Surrogate-model predictions for possibly hypothetical materials (not calculations).

With ML-r2SCAN+rVV10, we obtain for a hexagonal Ta$_2$GaC(0001)/rhombohedral Ba$_2$NF(10$\bar{1}$4) stack (remark: this method failed a lab check) an interfacial work of separation of 1.9 J/m².